Output of a DFT surrogate for materials that may not exist

[ML-r2SCAN+rVV10] tetragonal B₂AsP (P-4m2): elastic stiffness C44 = 166 GPa
[ML-DFT-r2SCAN] orthorhombic Ni₂IrS₄ (Imma): elastic stiffness C44 = 51 GPa
[ML-DFT-r2SCAN] orthorhombic Zr₄AlC₂ (Fmmm): elastic stiffness C44 = 80 GPa
[ML-DFT-r2SCAN] Sc2O2(GeN2) (P-3m1): elastic stiffness C44 = 82 GPa
[ML-DFT-r2SCAN] trigonal LaMo₄Ge₆ (P-3m1): elastic stiffness C44 = 101 GPa
[ML-DFT-r2SCAN] monoclinic AlMo₈ (C2/m): elastic stiffness C44 = 113 GPa
[ML-DFT-r2SCAN] tetragonal LuIr₄B₄ (P4₂/n): elastic stiffness C44 = 65 GPa
[ML-r2SCAN+rVV10] NaHg2GaTe4 (P1): elastic stiffness C44 = 10 GPa
[ML-DFT-r2SCAN] K3GaO3 (C2/m): elastic stiffness C44 = 17 GPa
[ML-DFT-r2SCAN] tetragonal La₃Ni₂ (P4/mmm): elastic stiffness C44 = 10 GPa
[ML-DFT-r2SCAN] tetragonal Y₄ZrNi₅ (P4/mmm): elastic stiffness C44 = 36 GPa
[ML-DFT-r2SCAN] Ba9Sc2In12CuPt12 (P63/mmc): elastic stiffness C44 = 21 GPa
[ML-DFT-r2SCAN] rhombohedral Ca₂Ag₂Zn₁₅ (R-3m): elastic stiffness C44 = 40 GPa
[ML-DFT-r2SCAN] tetragonal Y₁₈Al₂Ga₁₂Sb₃Ru₂₅ (P-4m2): elastic stiffness C44 = 58 GPa
[ML-DFT-r2SCAN] tetragonal Li₁₅Zr₈Sn₄Te₃CN₃ (I4mm): elastic stiffness C44 = 45 GPa
[ML-r2SCAN+rVV10] Ba2RhSn (R3m): elastic stiffness C44 = 1 GPa
[ML-DFT-r2SCAN] cubic Sr₃Y₆Ga₃Fe (Im-3): elastic stiffness C44 = 25 GPa
[ML-DFT-r2SCAN] triclinic La₂Rh₄InSn₃ (P1): elastic stiffness C44 = 26 GPa
[ML-DFT-r2SCAN] Ho3Nb3Ge3Rh3O4 (Pm): elastic stiffness C44 = 64 GPa
[ML-DFT-r2SCAN] rhombohedral NbCrIn₃O₃ (R-3m): elastic stiffness C44 = 19 GPa
[ML-DFT-r2SCAN] orthorhombic Ba₃Sb₃BrCl₂O₆ (Pnma): elastic stiffness C44 = 19 GPa
[ML-r2SCAN+rVV10] orthorhombic Y₂Cr₂Ga₂PSe (Cmce): elastic stiffness C44 = 61 GPa
[ML-DFT-r2SCAN] Co4GeSb12 (Im-3): elastic stiffness C44 = 45 GPa
[ML-r2SCAN+rVV10] tetragonal CaHg₂Sb₂ (I4/mmm): elastic stiffness C44 = 6 GPa